Approximate values from a learned model for real and hypothetical materials (not first-principles results)

At the ML-r2SCAN+rVV10 level, AgBi15Cs7Ti4 (space group #189) (remark: without LO-TO splitting) shows a highest optical phonon frequency at Γ of 238 cm^-1.